Within ML-HSE06, AcHO (001) (P4/nmm, #129) (from the bulk band edges) is found to have an ionization potential of 5.59 eV.
Within ML-r2SCAN, amorphous Ta71Bi15Si14 oxynitride with 12% N (remark: a learned potential made the glass) is found to have a static dielectric constant of 18.7.
Within ML-r2SCAN, RuIn (113) (P4/mmm, #123) is found to have a work function of 4.28 eV.
SrCeInFeO6 (Cm, #8) was studied in ML-r2SCAN+U, where its formation energy equals -2.65 eV/atom.